Within ML-r2SCAN meta-GGA, Y2MgRh4In3 (P-4m2) is found to have a 12 component of the elastic stiffness tensor in Voigt notation of 98 GPa.
La2Ta2Sn3Te15Mo (C2/m) was studied in ML-r2SCAN+rVV10, where its D(EF) equals 0.271 per eV per atom.
Within ML-r2SCAN+U+rVV10, CsKMnI4 (C2/m) is found to have an energy offset ΔE to the next same-spin valence band of 0.032 eV.
BaSrMn2O8F2 (P21/c) was studied in ML-r2SCAN meta-GGA, where its universal anisotropic index equals 0.35.